Neural-network predictions (not calculations).

Cr2I9Se (P4/mmm); ML-DFT (r2SCAN); total DOS at the Fermi energy calculated with SOC 0.402 per eV per atom
ZrHf$_2$C (#194); ML-DFT (r2SCAN); max. plasma freq. 3.87 eV